Please note that all values here are machine-learned estimates of the indicated method's results, not actual calculations or measurements. Some random noise has been added.

The ML-predicted HSE06 data give the sequential binding energy (energy with which the preformed neutral cluster holds one further neutral interstitial) for interstitial Ta held at the vacancy-dopant cluster Bi2V in Ge as 2.0 eV.
Within the ML-predicted HSE06 approximation, the pair binding energy for the vanadium interstitial taken up by a vacancy in Si (remark: all defects neutral) takes the value 3.01 eV.
The ML-predicted HSE06 number for the defect binding energy (pair and separate parts all uncharged, positive means bound) of one Sr atom in place of a host Si atom and Zn on the Si sublattice in adjacent positions in the silicon lattice is 1.9 eV.
Turning to a single Ni interstitial sitting between the Au3Zn film and the Si(111) surface (remark: an idealized interface), the ML-predicted r2SCAN interfacial segregation energy (energy at the preferred interface site, taking the semiconductor interior as zero) amounts to about -0.8 eV.
Next is the N interstitial directly beside Si occupying one Ga site in InGaAs2 (remark: all defects neutral), where ML-predicted HSE06 puts the defect-pair binding energy at 1.7 eV.
For the nearest-neighbour pair of the Au_i defect and an extra Cl atom between lattice sites in InP (F-43m), ML-predicted HSE06 gives the defect binding energy (pair and separate parts all uncharged, positive means bound) as 1.04 eV.
The table lists the ML-predicted HSE06 binding energy (cost of moving the two defects far apart, all species neutral) for the nearest-neighbour pair of the Sc_Y substitutional defect and one N atom in an interstitial position in bixbyite Y2O3 as about 0.66 eV.
Based on ML-predicted r2SCAN, the energy of segregation (dopant at the optimal interface site minus dopant in the semiconductor) for the CrGe (FeSi type)/Si(111) interface with In on a host lattice site (remark: an idealized interface) is estimated at about -1.15 eV.
What does ML-predicted r2SCAN+rVV10 give for the impurity-modified work of separation of an overlayer of Rh(001) on HfO2(100) (polar orthorhombic hafnia structure) with P at a coverage of 0.31 ML at the buried interface (remark: this method failed a lab check: a work of adhesion's change between two substrates)? 0.8 J/m2.
With the ML-predicted r2SCAN functional, the segregation energy (negative when the best interface site is more stable than a site inside the semiconductor) for Ge occupying one Si site located at the Si(111)/YIn (relaxed from COD 1539397) boundary (remark: an idealized interface) works out to -0.7 eV.
The short answer is that the ML-predicted r2SCAN interfacial segregation energy for a single Sn atom replacing Si at the boundary between Si(111) and a film of Ta5Si3 (relaxed from COD 1528331) (remark: an idealized interface) is about 0.2 eV.
The ML-predicted r2SCAN data give the segregation energy (final minus initial energy as the dopant leaves the semiconductor interior for the best interface site) for an interstitial Hf atom at the interface of ScCu (relaxed from COD 1523972) on Si(001) (remark: an idealized interface) as -2.58 eV.
For a single Ta interstitial at the junction of ScSi and Si(111) (remark: an idealized interface), the segregation energy per atom (most stable interface position minus a position inside the semiconductor) expected from ML-predicted r2SCAN is about -2.3 eV.
In this work, the interfacial work of separation for Sr(111) in contact with N-ended ε-Fe2N-type Ta2N(-12-11) across an interface containing Al at 3.9 atoms per nm² (remark: this method has passed no lab check, and failed one on pairs that react) at the ML-predicted r2SCAN+rVV10 level is 2.08 J/m2.
For the N2Be2V cluster in silicon, we find the ML-predicted HSE06 full dissociation energy (cost of separating the cluster into a vacancy and individual dopants, all neutral) to be 7.8 eV.
Applied to Te on the Si sublattice where ErSi meets Si(110) (remark: an idealized interface), ML-predicted r2SCAN gives the best-site segregation energy as about -1.93 eV.
In this work, the complex binding energy (sum of the two neutral formation energies minus that of the neutral pair) for one P atom in place of a host Zn atom next to the Sr_Zn substitutional defect in zinc-blende ZnS at the ML-predicted HSE06 level is about 1.35 eV.
The ML-predicted HSE06 value of the binding energy (energy released when two neutral defects form a neutral pair) for a pair of adjacent defects in rock-salt MgO comprising one Be atom in place of a host Mg atom and one H atom in place of a host O atom is 0.5 eV.
